ML estimates:

ML-r2SCAN predicts that NiTi$_{4}$EuRbS$_{10}$ in No. 166 has a plasma frequency of 1.2 eV.
ML-HSE06 gives SrSb$_{2}$Cl$_{2}$ in No. 164 a predicted band gap of 1.3 eV.
ML-r2SCAN with HSE06 band edges gives beryllium telluride (001) contacted by RhIn (remark: this method failed a lab check) an electron barrier of 1.9 eV.
ML-r2SCAN+rVV10 with HSE06 band edges predicts that a film of titanium disilicide (021) [Cmcm] on lithium cyanamide (101) (remark: this method failed a lab check) has an electron barrier of 2.6 eV.
ML-r2SCAN+rVV10 with HSE06 band edges gives InGaP$_{2}$(100) [zincblende (110)]/MgBe$_{2}$N$_{2}$(0001) a valence offset (film less substrate) of 0.6 eV.
ML-r2SCAN with HSE06's shift predicts that amorphous P33Te48Se19 (remark: a learned potential made the glass; this method failed a lab check) has a predicted Tauc gap of 0.8 eV.
ML-r2SCAN+rVV10 with HSE06 band edges predicts that Ba$_{2}$ZrO$_{4}$(001)/tungsten disulfide (0001) has a valence offset (film less substrate) of 0.1 eV.
ML-HSE06 gives Co$_{2}$AgF$_{11}$ in No. 140 a predicted band gap of 1.7 eV.